Surrogate-model predictions

compound	method	remark	work of separation (WoS) [J/m^2]
Fd-3m HfMo2(110) on I4/m Zr5Te4(100)	ML-r²SCAN+rVV10	-	2.07
Fd-3m LiGa(110) on C2/m Ga4GeO8(001)	ML-r²SCAN+rVV10	this method failed a lab check: work of separation	1.8